Rough figures, taken from calculations and perturbed at random

Crystal, Case, Method, Stabilization energy of the pair in La_Hf(-1) + Y_Hf(-1) → La_Hf–Y_Hf(-2) [eV]
monoclinic HfO2, La on Hf's site next to Y on Hf's site, approximate HSE06, -0.01